Estimates for ideal, clean interfaces

ZrSi(010) [Cmcm]/Ti(0001) [P63/mmc] junction; surrogate r2SCAN+rVV10; ideal work of separation (W_sep) 4.34 J m⁻²
CrO2(100) [P42/mnm]/CuAlO2(10-10) [P63/mmc] junction; surrogate r2SCAN+rVV10 (remark: this method failed a lab check: work of separation); ideal work of separation (W_sep) 1.26 J m⁻²
Yb(100) [Fm-3m]/Ag3PO4(100) [P-43n] junction; surrogate r2SCAN+rVV10 (remark: this method failed a lab check: work of separation); ideal work of separation (W_sep) 3.14 J m⁻²
Ag(110) [Fm-3m]/Li2CeP2(0001) [P-3m1] junction; surrogate r2SCAN+rVV10 (remark: this method failed a lab check: work of separation); ideal work of separation (W_sep) 1.01 J m⁻²
Pbcn FeAl3Si2(110) on I4/mcm CuAl2(110); surrogate r2SCAN+rVV10; ideal work of separation (W_sep) 2.56 J m⁻²
Pnma CaTiO3(100) on F-43m InAs(110); surrogate r2SCAN+rVV10; ideal work of separation (W_sep) 0.44 J m⁻²
P63/mmc NiSb(10-11) on Fm-3m HgF2(111); surrogate r2SCAN+rVV10 (remark: this method failed a lab check: work of separation); ideal work of separation (W_sep) 1.63 J m⁻²
Ca3SnO(110) [Pm-3m]/CuGaTe2(110) [I-42d] junction; surrogate r2SCAN+rVV10; ideal work of separation (W_sep) 1.21 J m⁻²
NiSi2(111) [Fm-3m]/SrAg5(0001) [P6/mmm] junction; surrogate r2SCAN+rVV10; ideal work of separation (W_sep) 2.04 J m⁻²
Cu3Au(111) on SnO2-ended BaSnO3(001) (cubic perovskite structure); surrogate r2SCAN+rVV10 (remark: this method failed a lab check: a work of adhesion's change between two substrates); separation work 1.44 J m⁻²
YB2(10-11) [P6/mmm]/TiSi2(111) [Fddd] junction; surrogate r2SCAN+rVV10; ideal work of separation (W_sep) 2.76 J m⁻²
Ir2P(100) [Fm-3m]/W(100) [Im-3m] junction; surrogate r2SCAN+rVV10; ideal work of separation (W_sep) 6.27 J m⁻²
Ba2ZnO3(001) [C2/c]/CrN(100) [Fm-3m] junction; surrogate r2SCAN+rVV10; ideal work of separation (W_sep) 1.54 J m⁻²
YB2(10-10) [P6/mmm]/Al4C3(0001) [R-3m] junction; surrogate r2SCAN+rVV10 (remark: this method failed a lab check: work of separation); ideal work of separation (W_sep) 3.66 J m⁻²
Pnma LaFeO3(100) on Pnnm OsSb2(110); surrogate r2SCAN+rVV10; ideal work of separation (W_sep) 0.68 J m⁻²
CoSi(100) [P213]/KCl(100) [Fm-3m] junction; surrogate r2SCAN+rVV10 (remark: this method failed a lab check: work of separation); ideal work of separation (W_sep) 0.63 J m⁻²
LaRh2(111) [Fd-3m]/CaHBr(001) [P4/nmm] junction; surrogate r2SCAN+rVV10 (remark: this method failed a lab check: work of separation); ideal work of separation (W_sep) 0.51 J m⁻²
CoGe(001) [C2/m]/NdSF(001) [P4/nmm] junction; surrogate r2SCAN+rVV10 (remark: this method failed a lab check: work of separation); ideal work of separation (W_sep) 1.61 J m⁻²
P-31c Ti3O(0001) on I4/mmm TaNi2(001); surrogate r2SCAN+rVV10; ideal work of separation (W_sep) 4.93 J m⁻²
SrMg2Bi2(0001) [P-3m1]/Li3P(10-10) [P63/mmc] junction; surrogate r2SCAN+rVV10; ideal work of separation (W_sep) 0.74 J m⁻²
P63/mmc Ti3AlC2(0001) on P-3m1 Sc2C(0001); surrogate r2SCAN+rVV10; ideal work of separation (W_sep) 3.14 J m⁻²
P-31m Ta2N(0001) on R-3m NaRhO2(0001); surrogate r2SCAN+rVV10 (remark: this method failed a lab check: work of separation); ideal work of separation (W_sep) 1.2 J m⁻²
SrP(10-10) [P-62m]/Mg2GeO4(110) [Fd-3m] junction; surrogate r2SCAN+rVV10; ideal work of separation (W_sep) 2.45 J m⁻²
TiGa3(112) [I4/mmm]/Zr9S2(101) [I41/amd] junction; surrogate r2SCAN+rVV10; ideal work of separation (W_sep) 3.16 J m⁻²